Approximate values: calculated results with some random noise added.

With the approximate r²SCAN functional, the segregation energy (from the interior of In0.5Ga0.5As) for B in place of Ga or In at the interface of In0.5Ga0.5As on InP(001) (1.43×10¹⁴ per cm²) works out to -0.14 eV.
In this work, the transition level below conduction band (-2/-3) for Ge on Si's site next to a vacancy of Si in 4H-SiC (P63mc) (remark: Ge_Si–v_Si can rearrange into a lower defect) at the approximate HSE level is about 0.36 eV.
Applied to a W–S defect pair (WHf–SO) in baddeleyite-type hafnium oxide (remark: S_O–W_Hf(+6) may not be converged; the host may rearrange around S_O–W_Hf(+6); a level of S_O–W_Hf may be missing), approximate HSE gives the metastable transition level below conduction band (+6/+5) as 3.72 eV.
Entry for B substituting for Al or In at the In0.5Al0.5As/InP(001) interface (0.72×10¹⁴ per cm²): approximate r²SCAN segregation energy (from the interior of InP) = about -0.09 eV.
Note on a vacancy–N defect pair (VO–NO) in sinoite (disilicon dinitride oxide) (remark: at or just beyond a band edge in HSE06): transition level below conduction band (-2/-3) with approximate PBE0 is about 0.67 eV.
Approximate r²SCAN predicts the lowest energy found relative to the nearest pair (charge -4, 3.88 Å apart) for a Ca–C defect pair (CaZr–CO) in m-zirconia to be about -1.04 eV.
Here the shift of the electron barrier for the Sb dopant occupying Si site 2 in the film of an a-Ti0.50(Si,Ge)0.50-on-Si0.5Ge0.5 contact (coordination 5 Ti + 2 Ge + 1 Si, sample 22) is given by approximate r2SCAN (VASP, relaxed, spin orbit: False) as 0.0 eV.
The predicted valence offset (film less substrate) for the SiC2N4 (100)/InGaSb2 (100) [zincblende (110)] heterojunction, using approximate r2SCAN+rVV10 with HSE06 band edges, is about -2.10 eV.
Note on interstitial N (N_i) diffusion in monoclinic zirconia (charge state +3): upper bound on the migration barrier (in all three dimensions) with approximate r²SCAN is 2.25 eV.
Method: approximate HSE; property: binding energy (positive if they attract) (between neutral defects); structure: Fe on Ga's site next to Li on Ga's site in wurtzite GaN (P63mc); value: about 0.56 eV.
The approximate r²SCAN number for the unrelaxed work of separation of crystalline Mo3VN4/a-ZrO2, interfacial oxygen 4.5 nm⁻² (remark: a learned potential made the glass) is 3.8 J/m².
The table lists the approximate HSE binding energy (positive if they attract) (between neutral defects) for a Si-vacancy complex (VGe–SiGe) in diamond-cubic germanium (Fd-3m) as -0.3 eV.
With approximate HSE06 + spin-orbit coupling, the segregation energy from the bulk for B for Si in the film (site 2, with 2 Ti, 1 Ge and 2 Si as neighbours) at a contact of amorphous Ti0.33(Si,Ge)0.67 on Si0.5Ge0.5, sample 2 is about -0.3 eV.
When a substitutional gallium impurity at the a-Ti0.33(Si,Ge)0.67-on-Si0.5Ge0.5 contact (sample 4, atomic plane 3, Si site 2, first shell of 1 Ge and 3 Si) is treated with approximate r2SCAN (VASP, relaxed), the segregation energy from the bulk is about -0.6 eV.
Entry for Se_Si in the film at the a-Ti0.50Si0.50/Si interface (sample 10, site 6, neighbors: 5 Ti, 1 Si): approximate r2SCAN (VASP, relaxed) shift of the electron barrier = about -0.09 eV.
Method: approximate HSE; property: segregation energy (from the interior of In0.5Ga0.5As); structure: interfacial As-site N in the In0.5Al0.5As/In0.5Ga0.5As(001) heterostructure (1.44×10¹⁴ per cm²); value: -0.70 eV.
The approximate HSE number for the transition level below conduction band (+3/+2) of a Be–Mn defect pair (Be_i–Mn_Ga) in hexagonal gallium nitride is 2.7 eV.
The table lists the approximate r²SCAN unrelaxed work of separation for crystalline zirconium/a-Al2O3 (remark: a learned potential made the glass) as 4.36 J/m².
